Machine-learning estimates, not calculations

Q: What does surrogate r²SCAN+rVV10 give for Na(110) in contact with Nb2C(01−11) (remark: this method has passed no lab check, and failed one on pairs that react)?
A: The W_sep is 1.24 J m⁻².

Task: estimate the surrogate r²SCAN+rVV10 result for Pm-3m RbCaF3(100) on F-43m ScPdSb(110).
Answer: W_sep 0.9 J m⁻²

Task: estimate the surrogate r²SCAN+rVV10 result for In(110) on NdGaO3(110) (remark: this method failed a lab check: work of separation).
Answer: W_sep 0.74 J m⁻²